Properties predicted by machine learning for known or invented materials (not simulated directly)

Compound, Method, Remark, Young's modulus E [GPa]
non-crystalline S0.51Sb0.4Ge0.09, ML-r²SCAN+rVV10, a learned potential made the glass, 22.0
amorphous Zn40Si40Ti13Al7 oxide, ML-r²SCAN+rVV10, a learned potential made the glass, 82
a-Cr0.47Co0.32B0.21, ML-r2SCAN, a learned potential made the glass; the modulus is about 15% above a fully relaxed glass's, 174
non-crystalline lanthanum aluminum hafnium oxynitride (La0.57Al0.24Hf0.19O0.684N0.607), ML-r²SCAN+rVV10, a learned potential made the glass, 93
a-Zr0.53Ti0.47, ML-r2SCAN, a learned potential made the glass; the modulus is about 15% above a fully relaxed glass's, 69
non-crystalline Hf0.6Zr0.32Ti0.08Ox, ML-r²SCAN+rVV10, a learned potential made the glass, 144
non-crystalline S0.41Al0.27Te0.27Pd0.05, ML-r²SCAN+rVV10, a learned potential made the glass, 32.3
non-crystalline silicon zinc oxynitride (Si0.57Zn0.43O0.554N0.677), ML-r²SCAN+rVV10, a learned potential made the glass, 137
non-crystalline Te0.53Si0.33S0.14, ML-r²SCAN+rVV10, a learned potential made the glass, 15.7
non-crystalline Te0.59S0.28Si0.13, ML-r²SCAN+rVV10, a learned potential made the glass, 16.8
amorphous Si57La25Zr18 oxide, ML-r²SCAN+rVV10, a learned potential made the glass, 78
non-crystalline zirconium aluminum oxynitride (Zr0.61Al0.39O0.508N0.865), ML-r²SCAN+rVV10, a learned potential made the glass, 159
a-Co0.62Ta0.21Ti0.17, ML-r2SCAN, a learned potential made the glass; the modulus is about 15% above a fully relaxed glass's, 151
non-crystalline Sn0.43Al0.22Si0.2In0.15O1.81, ML-r²SCAN+rVV10, a learned potential made the glass, 115
non-crystalline Al0.72Zr0.18Ti0.1O1.64, ML-r²SCAN+rVV10, a learned potential made the glass, 151
"non-crystalline Te-W (25 at.% W, balance Te)", ML-r²SCAN+rVV10, a learned potential made the glass, 27.5
non-crystalline Hf0.5Si0.26Lu0.16Sc0.08O1.88, ML-r²SCAN+rVV10, a learned potential made the glass, 117
amorphous Si65La18B17 oxide, ML-r²SCAN+rVV10, a learned potential made the glass, 58
amorphous Sn51In35Ga14 oxide, ML-r²SCAN+rVV10, a learned potential made the glass, 121
amorphous Sr15Ga14As7Se64, ML-r²SCAN+rVV10, a learned potential made the glass, 24.6
"non-crystalline Si-B (43 at.% B, balance Si, mass density 2.154 g cm⁻³)", ML-r²SCAN+rVV10, a learned potential made the glass, 128
non-crystalline Hf0.85Ta0.15O2.08, ML-r²SCAN+rVV10, a learned potential made the glass, 144
non-crystalline Te0.52Ge0.35Se0.13, ML-r²SCAN+rVV10, a learned potential made the glass, 21.9
amorphous Co39Sr27Fe23B11, ML-r2SCAN, a learned potential made the glass; the modulus is about 15% above a fully relaxed glass's, 49.2
amorphous B2O3-SiO2-GeO2 (molar ratio 24.2:38.5:37.3), ML-r²SCAN+rVV10, a learned potential made the glass, 40.6
non-crystalline Te0.57Ge0.26Se0.17, ML-r²SCAN+rVV10, a learned potential made the glass, 18.9
amorphous Ni90Mg10 oxide, ML-r²SCAN+rVV10, a learned potential made the glass, 108
non-crystalline hafnium silicon oxynitride (Hf0.76Si0.24O1.742N0.172), ML-r²SCAN+rVV10, a learned potential made the glass, 133
non-crystalline La0.46Pb0.24Hf0.16Bi0.14O1.46, ML-r²SCAN+rVV10, a learned potential made the glass, 61
non-crystalline zirconium scandium hafnium oxynitride (Zr0.63Sc0.2Hf0.17O0.778N0.748), ML-r²SCAN+rVV10, a learned potential made the glass, 151
non-crystalline Al0.7La0.23Ca0.07O1.47, ML-r²SCAN+rVV10, a learned potential made the glass, 108
non-crystalline aluminum silicon calcium oxynitride (Al0.55Si0.41Ca0.04O1.289N0.264), ML-r²SCAN+rVV10, a learned potential made the glass, 131